Surrogate-model predictions

crystal  theory  remark  result
Fm-3m Pt(111) on P63/mmc Na3P(10-10)  ML-r2SCAN+rVV10  this method failed a lab check: work of separation  work of separation (WoS) 1.91 J/m2
La(001) on W2C(111) (ζ-Fe2N structure)  ML-r2SCAN+rVV10  this method has passed no lab check, and failed one on pairs that react  interfacial cleavage energy 3.13 J/m2
P6<sub>3</sub>/mmc Ru(10-10)/Pnma PdGe(111) interface  ML-r2SCAN+rVV10  -  work of separation (WoS) 4.05 J/m2
Pnnm RuSb<sub>2</sub>(010)/P-3m1 Mg<sub>3</sub>Nb<sub>6</sub>O<sub>11</sub>(01-12) interface  ML-r2SCAN+rVV10  -  work of separation (WoS) 1.41 J/m2